## ZrTiN2 (space group I41/amd)
ML-PBEsol results
K_0: 278 GPa

## cubic SrN2O6 (space group Pa-3, no. 205), F incorporated on the O sublattice
ML-DD-RSH-CAM results
remark: further charges may be stable
(1+/0) level relative to the valence band maximum: 3.80 eV

## rhombohedral ordered In0.5Ga0.5P (space group R3m, no. 160), Mg incorporated on the In sublattice, in the growth that favours it most
ML-r2SCAN with HSE06 band edges results
remark: further charges may be stable
ΔH_f (E_F = E_VBM + E_g/2): 0.36 eV

## junction between β-Al0.25In0.5Ga1.25O3 and β-Ga2O3, (−201) orientation, at the in-plane lattice constant of β-Ga2O3
an ML model of a dielectric-dependent hybrid + SOC results
remark: this method failed a lab check
conduction-band offset (β-Ga2O3 minus β-Al0.25In0.5Ga1.25O3): 0.04 eV

## tetragonal GaPO2S2 (space group P-4, no. 81)
ML-DD-r2SCANH with spin-orbit coupling results
predicted energy gap: 5.67 eV

## bilayer As2Se5
ML-r2SCAN+rVV10 results
remark: this method failed a lab check
work of adhesion: 0.267 J m-2

## Ta4AlC3(0001)/hexagonal MoS2(0001) interface
ML-r2SCAN+rVV10 results
remark: this method failed a lab check
interfacial work of separation: 2.00 J m-2

## hexagonal PaCsO3 (space group P63/mmc, no. 194), (11-22) slab
ML-r2SCAN results
γ_surf: 0.76 J m-2

## ScB2 deposited on CdS(0001)
ML-r2SCAN results
γ_int: -0.53 J m-2

## monoclinic ordered Ta2.5Nb0.5Se4 (space group Pm, no. 6)
ML-r2SCAN results
elastic shear modulus: 54 GPa

## Al(111)–orthorhombic perovskite-structured YAlO3(010) interface
ML-r2SCAN+rVV10 results
remark: this method failed a lab check
interfacial work of separation: 1.99 J m-2

## orthorhombic HfPo2 (space group Immm, no. 71), (011) slab
an ML model of the study of adsorption in HSE06+D4 (starting from r2SCAN's structures) results
NH3 adsorption energy (HSE06+D4): -0.96 eV

## two-layer HfBr
ML-r2SCAN+rVV10 results
remark: this method failed a lab check
work of adhesion: 0.288 J m-2

## triclinic C12H16FBiP4 (space group P-1, no. 2)
ML-r2SCAN+rVV10 results
effective mass of electrons: 2.59 m_0

## orthorhombic Ga12Zn2Mg7Ca3 (space group Pca21, no. 29)
ML-r2SCAN results
predicted energy gap: 0.00 eV

## Pt4SeS3 (space group I-42m)
ML-r2SCAN results
static k value: 14.7

## monoclinic Nb5Gd2K3O17 (space group Cm, no. 8)
ML-r2SCANh results
remark: without LO-TO splitting
top zone-centre optical mode: 920 cm^-1

## monoclinic C9H17NO6 (space group P21, no. 4)
ML-HSE06 results
optical permittivity ε_opt: 2.37

## junction between In0.5Al0.5As0.5625Sb0.4375 and In0.1875Al0.8125As0.25Sb0.75, (001) orientation, at the in-plane lattice constant of In0.875Al0.125As
ML-HSE06 + SOC results
remark: this method failed a lab check
conduction-band offset (In0.1875Al0.8125As0.25Sb0.75 minus In0.5Al0.5As0.5625Sb0.4375): 0.46 eV

## rhombohedral Bi2Sr2SbTe2I3 (space group R-3m, no. 166)
ML-r2SCAN+rVV10 results
effective mass of electrons: 0.199 m_0

## orthorhombic ZnYFrSe3 (space group Cmcm, no. 63), (011) slab, from the bulk band edges
ML-r2SCAN+rVV10 results
valence band maximum below the vacuum level: 5.27 eV

## Ge with an a-Zn0.8Ti0.2O1.2 overlayer
ML-r2SCAN with hybrid band edges results
remark: a learned potential made the glass; this method failed a lab check
conduction-band offset (Zn0.8Ti0.2O1.2 minus Ge): 0.83 eV

## KBr(110)/Si3Ge(110) [diamond structure (100)] interface
ML-r2SCAN+rVV10 results
remark: this method failed a lab check
interfacial work of separation: 0.38 J m-2

## glassy GeTeS (atomic ratio Ge:Te:S = 3:43:54)
ML-r2SCAN+rVV10 results
remark: a learned potential made the glass
energy of formation: 0.12 eV atom⁻¹

## GaS (space group C2/m), at 300 K
ML-r2SCAN+rVV10 results
isotopically pure lattice thermal conductivity: 13.0 W m⁻¹ K⁻¹

## 4H-SiC with an a-Ta0.6Sn0.4O2.3 overlayer
ML-r2SCAN with hybrid band edges results
remark: a learned potential made the glass; this method failed a lab check
conduction-band offset (Ta0.6Sn0.4O2.3 minus 4H-SiC): -0.10 eV

## 1L-GaSe in contact with NbS2
ML-r2SCAN+rVV10 with HSE06 band edges results
remark: this method failed a lab check
electron injection barrier: 2.46 eV

## tetragonal In3ZnPt4Sr2 (space group P-4m2, no. 115)
ML-r2SCAN results
plasma energy: 4.58 eV

## rhombohedral PdRh2Fe (space group R-3m, no. 166), (0001) slab
ML-r2SCAN results
γ_surf: 1.55 J m-2

## PtSn2 deposited on GaN(0001)
ML-r2SCAN results
γ_int: 1.51 J m-2

## cubic NbTi3O4 (space group Pm-3m, no. 221), migration of the O vacancy, path: the easiest
ML-r2SCAN on a learned potential's paths results
migration energy ΔE_m: 2.00 eV

## LaIr electrode on a-ZrO2
ML-r2SCAN results
remark: a learned potential made the glass
unrelaxed work of adhesion: 3.12 J m-2